Estimates for ideal, clean interfaces

crystal  theory  remark  work of separation [J/m²]
Pmn21 AgCd2GaS4(100) on Cmc21 Ag2GeS3(100)  estimated r2SCAN+rVV10  -  0.81
WO3(001) (P4/nmm) on top of Sr2TiO4(001) (I4/mmm)  estimated r2SCAN+rVV10  -  0.44
Tm(10-11) (P6_3/mmc) on top of YCu5(10-10) (P6/mmm)  estimated r2SCAN+rVV10  -  2.98
Fe(110)/Ca-ended CaTiO3(010) (orthorhombic perovskite type) interface  estimated r2SCAN+rVV10  this method failed a lab check: a work of adhesion's change between two substrates  1.37
NiSi(111) (Pnma) on top of SrMg2As2(0001) (P-3m1)  estimated r2SCAN+rVV10  this method failed a lab check: work of separation  1.77
Pm-3n V3Sn(111) on Fm-3m CaF2(111)  estimated r2SCAN+rVV10  this method failed a lab check: work of separation  1.46
NbSi2(0001) (P6_222) on top of LaMg(111) (Pm-3m)  estimated r2SCAN+rVV10  -  2.43
In(110) (I4/mmm) on top of Ti3Se4(10-10) (P6_3/m)  estimated r2SCAN+rVV10  -  1.14
Pm(0001) (P6_3/mmc) on top of Pd2Si(0001) (P-62m)  estimated r2SCAN+rVV10  -  3.49
WC(10-10) (P-6m2) on top of MgPd(110) (Pm-3m)  estimated r2SCAN+rVV10  -  3.03
I-43d Cu15Si4(110) on Fd-3m MgCu2(110)  estimated r2SCAN+rVV10  -  3.34
MnBi(10-10) (P6_3/mmc) on top of ZrS(001) (P4/nmm)  estimated r2SCAN+rVV10  -  0.44